Ba₃Cr₂O₆ (#167) | ML-r2SCAN+U | estimated dE_g/d ln V -0.84 eV
BaMgPdO3 (Imm2) | ML-r²SCAN | maximum thickness-mode electromechanical coupling coefficient k_t² 0.93 %
Ir₆Pt₅Cu (#65) | ML-r²SCAN | light transmittance τv of a 10 nm layer 12.0 %
Pt(111) on a SnTe(110) substrate | ML-r2SCAN+rVV10 | minimum interfacial distance 2.57 angstrom
Cd₂TeS (#160) | ML-r2SCAN+rVV10 and r2SCAN | average LO phonon energy 27.8 meV
AgInSbS₄ (#74) | ML-r2SCAN+rVV10 | ρ 4.89 g/cc
TaZn₂Cu (#123) | ML-r²SCAN | density of states at the Fermi level 0.350 per eV per atom
BaCrN₂ (#64) | ML-r²SCAN | gravimetric heat capacity at constant volume (298 K) 0.357 kJ/(kg K)
YCr₂As₂ (#139) | ML-r²SCAN | ε2 at 3 eV excluding the intraband (Drude) term 11.5
Mn₃AlN (#221) | ML-r²SCAN | optical reflectivity R at 633 nm 48.2 %
ScLiZrNi (#99) | ML-r²SCAN | resistivity–mean free path product along the best axis 13.6 ×10⁻¹⁶ Ω m²
Pd₂B(101)/hexagonal MoS₂(0001) contact | ML-r2SCAN+rVV10 with HSE06 band edges (remark: this method failed a lab check) | EF − Ev at the interface 0.85 eV
Mg₅(AsO₃)₃F (#62), native F interstitial (Fᵢ) | ML-r2SCAN with HSE06 band edges (remark: further charges may be stable) | donor ionization energy (+/0) 4.55 eV
CsKSr2Ru2F12 (P21/m) | ML-r2SCAN+U and HSE06 | ΣI_IR 3703 km/mol
MgAl₂Te₂S₂ (#5) | ML-r2SCAN+rVV10 and r2SCAN | C13 29 GPa
amorphous Ge67Ta22Hf11 oxide | ML-r2SCAN+rVV10 (remark: a learned potential made the glass) | bond length averaged over all bonds 1.847 angstrom
SrNi₄Bi₁₂ (#204) | ML-r2SCAN+rVV10 | longitudinal sound velocity 3.12 km s⁻¹
Ti₃NbAuN₅ (#65) | ML-r²SCAN | light transmittance τv of a 10 nm layer 44.8 %
(C₆F₁₀N₂)Br₂ (#2) | ML-r2SCAN+rVV10 shifted to the HSE06 gap | RI (long-wavelength limit) 1.596
Fr₂ZnS₂ (#72) | ML-HSE | refractive index (RI) 1.99
YMnCoBe₂ (#119) | ML-r²SCAN | optical reflectivity R at 633 nm 55.7 %
LaAgPoSe3O4 (C2) | ML-r2SCAN with spin–orbit coupling | spin splitting ΔCB 131.7 meV
C₁₆H₂₀N₈O₈Zn (#2) | ML-GW (G0W0@r2SCAN) | estimated Eg^dir 5.09 eV
RhSn10Si4SbO32 (P1) | ML-HSE | estimated Eg^dir 2.53 eV